Rough figures, taken from calculations and perturbed at random.

At the approximate PBE0 level, the binding energy (positive if they attract) (Al_Hf(-1) + S_O(+6) → Al_Hf–S_O(+5)) for O-site S paired with Hf-site Al in monoclinic HfO$_2$ (remark: the host may rearrange around Al_Hf–S_O(+5); Al_Hf–S_O(+5) may not be converged; the host may rearrange around S_O(+6); S_O(+6) may not be converged; a level of Al_Hf–S_O may be missing) is about 4.03 eV.
According to approximate r²SCAN (VASP, on a learned potential's structure, cutoff ev: 450, mesh ang: 32, semicore: True), the segregation energy per defect for a (10-11) grain boundary in Ru with O for its tight atom equals about -1.4 eV.
The approximate r²SCAN+rVV10 with HSE06 band edges number for the electron barrier from the lower sheet into the upper of arsenene on GaSe is about 0.0 eV.
The entry for the GaP/Ga$_{0.125}$Al$_{0.875}$P heterojunction, (001) orientation, at the in-plane lattice constant of AlP records the approximate HSE06+SOC hole barrier from the first layer into the second as about 0.48 eV.
Approximate r²SCAN+rVV10 with HSE06 band edges hole barrier for NdHg(110)/AlSb(110) (remark: this method failed a lab check: a barrier's change between two metals on one substrate; 4f levels left out): about 0.92 eV.
Our approximate HSE06 estimate of the metastable transition level below conduction band (-2/-3) for interstitial O next to interstitial O in α-Al2O3 (R-3c) is 2.72 eV.
